Values estimated by a neural network for materials that may not exist (not calculations).

With ML-r2SCAN with HSE06 band edges, we obtain for the TaSn2–β-Ga2O3 (100) interface (remark: this method failed a lab check) an electron barrier of 0.71 eV.
Calculations on the TaPt3–4H-SiC (000-1) interface with ML-r2SCAN with HSE06 band edges (remark: this method failed a lab check) yield an electron barrier of 1.09 eV.
Calculations on the Ni3Si–InGaP2 (001) interface with ML-r2SCAN with HSE06 band edges (remark: this method failed a lab check) yield an electron barrier of 0.86 eV.
With ML-r2SCAN with HSE06 band edges, we obtain for the LaNi3–c-BN (001) interface (remark: this method failed a lab check) an electron barrier of 3.68 eV.
With ML-r2SCAN with HSE06 band edges, we obtain for the TaNi3–c-BN (001) interface (remark: this method failed a lab check) an electron barrier of 3.40 eV.
Calculations on the Hf2Pd–SiGe (110) interface with ML-r2SCAN with HSE06 band edges (remark: this method failed a lab check) yield an electron barrier of 0.53 eV.
With ML-r2SCAN with HSE06 band edges, we obtain for the RhTe2–β-Ga2O3 (100) interface (remark: this method failed a lab check) an electron barrier of 1.28 eV.
With ML-r2SCAN with HSE06 band edges, we obtain for the HfSi2–CdSe (0001) interface (remark: this method failed a lab check) an electron barrier of -0.47 eV.
With ML-r2SCAN with HSE06 band edges, we obtain for TiSi2 on c-BN(110) (remark: this method failed a lab check) an electron barrier of 2.93 eV.
With ML-r2SCAN with HSE06 band edges, we obtain for TiGa3 on diamond(001) (remark: this method failed a lab check) an electron barrier of 3.95 eV.
With ML-r2SCAN with HSE06 band edges, we obtain for the Zr–diamond (111) interface (remark: this method failed a lab check) an electron barrier of 4.09 eV.
Calculations on Mo2B on InGaAs2(110) with ML-r2SCAN with HSE06 band edges (remark: this method failed a lab check) yield an electron barrier of -0.19 eV.